Machine-learning estimates, not calculations

[ML-predicted HSE06] InGaZnO4 in P2/m, Fe on Ga's site next to a vacancy of In, an ordered alloy (remark: shallow levels aren't counted): transition level for +1/0 relative to the VBM = 0.39 eV
[ML-estimated HSE06] 2H-WSe2, Zn on the W sublattice directly beside substitutional Mo on the W site (remark: shallow levels aren't counted): ε(0/-1) above the valence band maximum = 0.37 eV